Surrogate-model predictions

boron nitride (100) (F-43m) covered by copper disulfide (100) (Pa-3)
functional: ML-predicted r2SCAN+rVV10
remark: this method failed a lab check: work of separation
work per unit area to separate the interface into two free surfaces: 1.32 J/m2

tin dioxide (101) (P42/mnm) covered by indium(101) (I4/mmm)
functional: ML-predicted r2SCAN+rVV10
remark: this method failed a lab check: work of separation
work per unit area to separate the interface into two free surfaces: 1.28 J/m2

tungsten(110) (Pm-3n) covered by CoGa(110) (Pm-3m)
functional: ML-predicted r2SCAN+rVV10
work per unit area to separate the interface into two free surfaces: 4.5 J/m2

C2/m CuAl(11-2) on P42/nmc ZrO2(100)
functional: ML-predicted r2SCAN+rVV10
remark: this method failed a lab check: work of separation
work per unit area to separate the interface into two free surfaces: 1.54 J/m2

copper(I) iodide (110) (F-43m) covered by tantalum diboride (10-11) (P6/mmm)
functional: ML-predicted r2SCAN+rVV10
remark: this method failed a lab check: work of separation
work per unit area to separate the interface into two free surfaces: 0.98 J/m2

Nb2Se(100) (C2/m) covered by indium(110) (I4/mmm)
functional: ML-predicted r2SCAN+rVV10
work per unit area to separate the interface into two free surfaces: 1.42 J/m2

palladium ditelluride (0001) (P-3m1) covered by scandium monosilicide (010) (Cmcm)
functional: ML-predicted r2SCAN+rVV10
work per unit area to separate the interface into two free surfaces: 1.69 J/m2

magnesium sulfide (100) (Fm-3m) covered by NbRuSb(110) (F-43m)
functional: ML-predicted r2SCAN+rVV10
work per unit area to separate the interface into two free surfaces: 1.05 J/m2